Surrogate-model predictions

With surrogate r2SCAN+rVV10, we obtain for the interface between AgMg(110) and WO3(010) (monoclinic tungsten trioxide type) (remark: this method failed a lab check: a work of adhesion's change between two substrates) a work of separation of 1.28 J/m².